A terbium dopant on a silver site in AgCuInGaTe4 in #82 was studied in ML-DD-RSH-CAM (remark: further charges may be stable; 4f levels left out), where its (+1/0) level relative to the valence band maximum equals 1.14 eV. Within ML-r²SCAN with HSE06 band edges, Si(Ga) in In7GaO12 in C2/c (remark: further charges may be stable) is found to have a (+1/0) level relative to the valence band maximum of 2.65 eV.